These calculated values have been blurred a little, so none is exact

wurtzite GaN (P63mc), first-neighbour pair formed by one Al atom in place of a host Ga atom and Li on the Ga sublattice by approximate HSE06 → transition level above valence band (-1/-2) 1 eV
ferroelectric orthorhombic HfO2, Ta occupying one Hf site and the H_i defect on neighbouring sites by approximate HSE06 (remark: some electrons of Ta_Hf–H_i(-5) may be the host's own; some electrons of Ta_Hf–H_i(-6) may be the host's own; Ta_Hf–H_i(-6) may not be converged) → location of ε(-5/-6) above the valence band edge 5.65 eV